Output of a DFT surrogate for real and hypothetical materials

crystal & symmetry & case & theory & remark & result \\
\hline
calcium chromium fluoride Ca$_{3}$CrF$_{3}$ & R-3, #148 & T = 300 K & ML-r²SCAN+rVV10 & - & frequency ω at which the normalized cumulative κ$_{L}$ reaches 50% 58.6 1/cm \\
cadmium pyroborate & P2$_{1}$2$_{1}$2$_{1}$, #19 & - & ML-r²SCAN & - & highest thickness coupling coefficient k_t² 0.20 % \\
Ca$_{2}$F$_{9}$Mg$_{4}$N$_{3}$Na$_{6}$ & P2$_{1}$, #4 & - & ML-HSE06 & - & predicted energy gap including spin-orbit interaction 3.04 eV \\
La8Y2Mg & P6322 & - & ML-r²SCAN & - & V/N 36.0 Å3/atom \\
MgSb$_{4}$Te$_{4}$ & P-3m1, #164 & - & ML-r²SCAN+D4 & - & elastic modulus (E) 47.4 GPa \\
Pm-3m TaIr3(110) on F-43m AlAs(100), fit 2 & - & - & ML-r²SCAN+rVV10 & - & interfacial dipole -1.02 eV \\
OSSn & Pnma, #62 & substitutional Te impurity at the S site, at the defect's most favorable μ limit & ML-r²SCAN with HSE06 band edges & further charges may be stable & formation energy at the VBM for charge state +1 -0.31 eV \\
BaSn7H3N2O6 & P21 & - & ML-r²SCAN+rVV10 & - & energy offset between the first and second valence bands 0.021 eV \\
MoS$_{5}$SeTa$_{2}$ & Cm, #8 & - & ML-r²SCAN+rVV10 & - & imaginary part of the interband dielectric function at 5 eV 10.7 \\
Ba$_{8}$CaO$_{24}$Sr$_{3}$W$_{4}$ & P-1, #2 & - & ML-HSE06 & - & predicted energy gap including spin-orbit interaction 4.36 eV \\
PdAgGa$_{2}$ intermetallic & P2$_{1}$/m, #11 & - & ML-r²SCAN & - & second-order elastic constant C$_{11}$ 150 GPa \\
scandium aluminum oxide ScAl$_{7}$O$_{12}$ & I2$_{1}$2$_{1}$2$_{1}$, #24 & - & ML-r²SCAN shifted to the HSE06 gap & - & Δn(λ → ∞) 0.0108 \\
BaCdBi4O8 & R3m & - & ML-r²SCAN shifted to the HSE06 gap & - & refractive index at 589 nm (E ⊥ c) 2.48 \\
zinc yttrium zirconium oxide ZnY$_{2}$ZrO$_{6}$ & P1, #1 & - & ML-r²SCAN+U and HSE06 & - & max. longitudinal piezo coefficient d 13.4 pC/N \\
W$_{2}$Pd intermetallic & I4/mcm, #140 & - & ML-r²SCAN & - & reflectance (λ = 633 nm) 59.3 % \\
niobium palladium sulfide Nb$_{2}$PdS$_{5}$ & C2/m, #12 & - & ML-r²SCAN & - & α$_{s}$ (opaque sample) 64.0 % \\
barium gold phosphide Ba$_{6}$AuP & C2/m, #12 & - & ML-r²SCAN+rVV10 & - & imaginary part of the interband dielectric function at 3 eV 4.49 \\
As$_{2}$NbO$_{10}$Sb & I-4m2, #119 & (112)-oriented surface & ML-r²SCAN & - & predicted energy gap at the surface 1.73 eV \\
Cu$_{2}$Ge$_{3}$U$_{3}$ & P6$_{3}$/mcm, #193 & - & ML-r²SCAN & - & reflectance (λ = 450 nm) 46.8 % \\
Sc4Mg3LiNaSe10 & Cc, monoclinic & at a temperature of 300 K & ML-r²SCAN+rVV10 & - & thermal diffusivity of the lattice 1.22 mm²/s \\
SnYCuS3 & Pnma & at 300 K & ML-r²SCAN & - & median heat-carrier speed 1.76 km s⁻¹ \\
calcium indate & Fd-3m, #227 & T = 300 K & ML-r²SCAN & - & C$_{V}$ 2.35 MJ/(m³ K) \\
C$_{2}$In$_{4}$Y$_{5}$ & C2/m, #12 & - & ML-r²SCAN+rVV10 & - & V/N 23.5 Å3/atom \\
sodium fluoride & F-43m, #216 & - & ML-HSE06 & - & predicted smallest direct gap 7.71 eV \\
calcium palladium oxide Ca$_{2}$Pd$_{3}$O$_{8}$ & C2/m, #12 & (100)-oriented surface & ML-r²SCAN & - & average surface stress (f$_{xx}$ + f$_{yy}$)/2 (positive in tension) -1.12 N/m \\
ScPd$_{2}$Ga intermetallic & P6$_{3}$/mmc, #194 & - & ML-r²SCAN & - & imaginary part of the interband dielectric function at 2 eV 7.8 \\
Al$_{3}$Sn$_{7}$ intermetallic & Im-3m, #229 & - & ML-r²SCAN & probably metallic, and in good metals electrons carry most of the heat & κ$_{min}$ 0.333 W m⁻¹ K⁻¹ \\
C$_{18}$H$_{12}$VLa$_{2}$S$_{2}$ & P2$_{1}$/c, #14 & - & ML-r²SCAN+rVV10 shifted to the HSE06 gap & - & n$_{∞}$ 2.07 \\
titanium nickel phosphide Ti$_{2}$NiP$_{2}$ & P6$_{3}$/mmc, #194 & - & ML-r²SCAN & - & c$_{v}$ at 298 K 0.500 J/g·K \\
Mg6MnO8 & Fm-3m & - & ML-r²SCAN & - & maximum local moment m$_{max}$ 2.55 μB \\
nickel sulfide NiS$_{4}$ & C2/c, #15 & (11-1)-oriented surface, from the bulk band edges & ML-r²SCAN+rVV10 & - & electron affinity (EA) 4.61 eV \\
Er6CuBi2 & P-62m & - & ML-r²SCAN+rVV10 & - & elastic modulus (E) 91 GPa \\